Surrogate-model predictions (not simulated directly)

Compound, Symmetry, System, Method, Remark, Result
"a-Al2O3–crystalline TaC interface, with 7 interfacial O atoms per nm²", -, -, ML-r²SCAN, a learned potential made the glass; this method failed a lab check, effective work function 4.41 eV
Na3Cu3As2, "R-3m, no. 166", "(10-14)-oriented surface, from the bulk band edges", ML-r²SCAN, -, ionization energy 3.45 eV
ML Bi2Te3 supported on Ru(11-20), -, -, ML-r2SCAN+rVV10 with HSE06 band edges, this method failed a lab check, electron barrier -0.52 eV
BaYCuSe3, "Cmcm, no. 63", (130)-oriented surface, ML-RPBE, -, adsorption energy of C by RPBE 4.80 eV
orthorhombic MoP2(010)/tetragonal KAlF4(001) interface, -, -, ML-r2SCAN+rVV10 with HSE06 band edges, this method failed a lab check, electron barrier 5.58 eV
Sn2GeO6, "P-31m, no. 162", -, ML-r²SCAN, -, static dielectric constant 13.4
Cd0.375Mg0.625Se0.0625Te0.9375–InxAl1−xSb (x = 0.5) heterointerface on CdTe(001), -, -, ML-HSE06 with spin–orbit coupling, this method failed a lab check, electron barrier from the first layer into the second -0.32 eV
RhGa on top of GaP(001), -, -, ML-r2SCAN with HSE06 band edges, this method failed a lab check, electron barrier 1.27 eV
zircon-type TaBO4(100)/cubic ZnSe(110) heterojunction, -, -, ML-r2SCAN+rVV10 with HSE06 band edges, -, valence offset (film less substrate) -2.98 eV
Cs2LiRhI6, "P-3m1, no. 164", -, ML-r2SCAN+rVV10, -, estimated band gap 1.28 eV
CaPdS3, "R-3, no. 148", -, ML-r²SCAN, -, hole mass 2.06 m_e
Y2Co2Sn, "C2/c, no. 15", "neutral cobalt-site vacancy (V_Co), Co-rich", ML-r²SCAN, -, formation energy 0.48 eV
ML InSe supported on Ti3C2Cl2, -, -, ML-r2SCAN+rVV10 with HSE06 band edges, this method failed a lab check, electron barrier 0.56 eV
In2TeS4, "P4_2/mcm, no. 132", -, ML-r²SCAN, -, shear modulus 14.5 GPa
RbPSe6, "P31c, no. 159", -, ML-HSE06, -, estimated band gap 2.18 eV
K3La2V3O12, "C2/c, no. 15", "(111)-oriented surface, from the bulk band edges", ML-r²SCAN, -, ionization energy 5.97 eV